Machine-learning estimates for possibly hypothetical materials.

With ML-r²SCAN, we obtain for Ti10Pd2Pt3 [F-43m, cubic] a universal anisotropy index of 0.041.
With ML-r2SCAN+rVV10, we obtain for Ta2NiSe2S4 [C2/m, monoclinic] an elastic constant (C12) of 12 GPa.